These calculated values have been blurred a little, so none is exact

| Crystal | Case | Functional | Transition level above valence band (+3/+2) [eV] |
|---|---|---|---|
| cubic yttria | N_O-N_O | approximate HSE06 | 1.22 |